Estimated by a model fitted to DFT

Compound  Symmetry  Case  Functional  Result
4H-SiC  -  single Ni interstitial immediately neighbouring one Be atom in place of a host C atom  ML-predicted HSE06  binding energy (positive if they attract) (Be_C(-1) + Ni_i(0) → Be_C–Ni_i(-1)) 1.79 eV
wurtzite GaN  -  single Mn interstitial and Se substituting for N side by side  ML-estimated HSE06  complex binding energy for total charge +1 -0.03 eV
α-Al2O3  -  Al at a site normally held by O as a nearest neighbour of one Al atom in an interstitial position  surrogate HSE06  equilibrium binding energy at mid-gap 2.75 eV
bulk 2H-WSe2  -  extra Be atom between lattice sites and Zr occupying one W site on neighbouring sites  surrogate HSE06  binding energy (positive if they attract) (Zr_W(-2) + Be_i(+2) → Zr_W–Be_i(0)) 1.97 eV
zinc-blende GaAs  -  complex of C replacing an As atom and F in place of one As atom  surrogate HSE06  energy lowering upon pairing, C_As(-1) + F_As(+1) → C_As–F_As(0) 0.43 eV
bixbyite In2O3  -  F_O substitutional defect in the first coordination shell of the Be-on-In substitution  ML-predicted HSE06  binding energy (positive if they attract) (Be_In(-1) + F_O(+1) → Be_In–F_O(0)) 0.9 eV
α-quartz SiO2  P3221  As_Si-Te_O pair  ML-predicted HSE06  binding energy (positive if they attract) (As_Si(-1) + Te_O(0) → As_Si–Te_O(-1)) 1.43 eV
wurtzite AlN  -  Ni_Al-Sr_Al pair  estimated HSE06  energy released by the reaction Ni_Al(0) + Sr_Al(0) → Ni_Al–Sr_Al(0) 0.71 eV